crystal, space group, method, B0 [GPa]
monoclinic C3W4Ga2, #12, ML-r2SCAN, 241